Approximate values from a learned model (not first-principles results)

RaNb<sub>2</sub>O<sub>6</sub> (No. 166), (10-14) face | ML-r²SCAN | ionization energy 6.40 eV
BaSr<sub>13</sub>Si<sub>3</sub>S<sub>3</sub>O<sub>5</sub> (No. 62), (100) face | ML-r²SCAN+rVV10 | ionization energy 2.02 eV
Ca3Ge2S9O10 (I212121), (012) surface | ML-r²SCAN | ionization energy 5.83 eV
ZnPtS<sub>2</sub> (No. 131), (210) face | ML-r²SCAN | ionization energy 5.62 eV